Surrogate-model predictions

estimated r²SCAN+rVV10 predicts that Cmcm V2B3(010) on Pnnm OsSb2(101) (remark: this method failed a lab check: work of separation) has a work of separation (WoS) of 3.58 J m-2.